About these data: all values are estimated by a machine-learned model of the named method and are neither calculated nor measured. Some random noise has been added.

If you need the binding energy of the complex (neutral pair from neutral constituents, positive = bound) for a barium-on-germanium substitution adjacent to a cadmium-on-silicon substitution in zinc-blende SiGe (ordered alloy structure), estimated DFT-HSE06 gives 1.3 eV.
The total binding energy (energy released on assembling the neutral cluster from isolated neutral defects) for a single Al3SeV defect in diamond-cubic Ge (Fd$\bar{3}$m), according to estimated DFT-HSE06, is 3.8 eV.
Estimated DFT-HSE06 puts the stepwise interstitial binding energy for an extra molybdenum atom between lattice sites added to the B4V complex in diamond-cubic Ge (Fd-3m) (remark: all defects neutral) at 4.36 eV.
If you need the total association energy (energy released when the vacancy and all dopants come together, all species neutral) for a complex of one vacancy and one In and two Sb on adjoining lattice sites in diamond-cubic germanium, estimated DFT-HSE06 gives 4.0 eV.
